Estimated by a model fitted to DFT

Formula  Space group  Case  Theory  Remark  Result
4H-SiC  -  S occupying one C site next to As at a site normally held by Si  ML-estimated HSE06  -  energy released by the reaction As_Si(+1) + S_C(+2) → As_Si–S_C(+3) -1.49 eV
HfO2  Pca21  one Sn atom in place of a host Hf atom and Ti on the Hf sublattice on neighbouring sites  ML-predicted HSE06  shallow levels aren't counted  transition level above valence band (+1/0) 0.53 eV
litharge-type SnO  -  B on Sn's site next to a vacancy of O  estimated HSE06  -  pair binding energy at total charge +1 0.81 eV
Hf0.5Zr0.5O2 in hafnia's polar orthorhombic form, with Hf and Zr in alternate (001) planes  -  complex of the O monovacancy and substitutional Be on the Zr site at nearest-neighbour separation  ML-estimated HSE06  shallow levels aren't counted  transition level below conduction band (-1/-2) 0.92 eV
MgO  -  -2 state of S interstitial, rock-salt  ML-predicted HSE06  -  activation energy for migration 1.82 eV
rutile SnO2  P42/mnm  single P atom replacing O directly beside substitutional Se on the O site  ML-HSE06  -  complex binding energy for total charge +5 0.76 eV
baddeleyite (ZrO2)  -  1NN complex of substitutional N on the O site with one O atom in an interstitial position  ML-HSE06  -  binding energy of the +6 complex 0.9 eV
θ-Al2O3  -  Be on Al's site next to interstitial C  ML-predicted HSE06  shallow levels aren't counted  -2/-3 level, VBM-referenced 5.83 eV